Machine-learning estimates for known or invented materials.

- Sc₂Bi₃Zn₅ (space group Ibam, No. 72): ML-r²SCAN 650 nm reflectance 59.5 %
- NiAu2O4 (space group I41/a): ML-r²SCAN predicted energy gap including spin-orbit interaction 1.27 eV